# Properties predicted by machine learning for known or invented materials (not simulated directly)

an ML model of the study of adsorption in HSE06+D4 (starting from r2SCAN's structures) run on Ac5Ru2O12 (space group C2/m), (001) facet finished: HSE06-D4 adsorption energy of OH = 0.86 eV
ML-RPBE run on LiBa (space group Pm-3m), (110) facet finished: E_ads(O) from RPBE = -2.41 eV
ML-r²SCAN run on Mg2Rh5GeB2 (space group P4/mbm), (110) surface finished: E_ads(S) from r2SCAN = -1.96 eV
an ML model of the study of adsorption in HSE06+D4 (starting from r2SCAN+rVV10's structures) run on CrRh3S4 (space group P-43m), (211) facet finished: H adsorption energy (HSE06+D4) = -0.44 eV
ML-RPBE run on Ho4Au3AgAs4 (space group Pm), (210) facet finished: E_ads of CO (RPBE) = -0.58 eV
ML-RPBE run on Pt6Ge3Sn (space group Pmc2_1), (130) facet finished: E_ads of CO (RPBE) = -1.10 eV
ML-RPBE run on FeCrTe3 (space group P2_1/m), (100) facet finished: E_ads(O) from RPBE = 1.54 eV
ML-RPBE run on TiNiP2 (space group P4/nmm), (100) surface finished: E_ads of CH3 (RPBE) = 0.44 eV
ML-RPBE run on RbCuInCl6 (space group C2), (001) facet finished: E_ads(O) from RPBE = 3.31 eV
ML-r²SCAN run on Hf2Be2Fe6Ge7 (space group P6_3/mmc), (10-10) facet finished: E_ads(H) from r2SCAN = -0.66 eV
ML-RPBE run on CrV3 (space group Pm-3m), (111) facet finished: E_ads of OH (RPBE) = -1.69 eV
ML-RPBE run on Sc4C3 (space group C2/c), (111) facet finished: E_ads(C) from RPBE = 1.58 eV
ML-r²SCAN run on NiZn (space group C2/m), (31-3) facet finished: E_ads(S) from r2SCAN = -1.79 eV
an ML model of the study of adsorption in HSE06 (starting from r2SCAN's structures) run on Sc2Hf3N4 (space group P-3m1), (10-11) facet finished: hybrid-DFT (HSE06) adsorption energy for *H = -1.61 eV
ML-RPBE run on HoOs2 (space group P63/mmc), (0001) surface finished: E_ads(N) from RPBE = -0.94 eV
ML-r²SCAN run on Mn2ZnGaNi2 (space group C2/m), (22-1) facet finished: E_ads(S) from r2SCAN = -2.08 eV
ML-r²SCAN run on La2Y3Sc (space group P63mc), (10-10) surface finished: adsorption energy of NH3 calculated with the r²SCAN functional = -1.04 eV
an ML model of the study of adsorption in HSE06 (starting from r2SCAN's structures) run on Li6Y3LuO10 (space group P2/c), (10-2) facet finished: H2O adsorption energy (HSE06) = -1.04 eV
ML-RPBE run on Ti2TaGe2 (space group P4/mbm), (211) facet finished: E_ads(Cl) from RPBE = -2.38 eV
ML-RPBE run on Ti3Co2Ga4 (space group C2/m), (10-2) surface finished: E_ads of OH (RPBE) = -1.22 eV
an ML model of the study of adsorption in HSE06+D4 (starting from r2SCAN+rVV10's structures) run on Cs4InBr5 (space group I4), (101) facet finished: HSE06-D4 adsorption energy of CO = -0.14 eV
an ML model of the study of adsorption in HSE06 (starting from r2SCAN+rVV10's structures) run on MnCd3Te4 (space group P-43m), (110) facet finished: hybrid-DFT (HSE06) adsorption energy for *H = 1.36 eV
an ML model of the study of adsorption in HSE06+D4 (starting from r2SCAN's structures) run on Sr3CaGa2 (space group Immm), (001) surface finished: H adsorption energy (HSE06+D4) = -0.68 eV
ML-r²SCAN run on Cs2AlFeAgF12 (space group P1), (001) surface finished: E_ads(S) from r2SCAN = 0.93 eV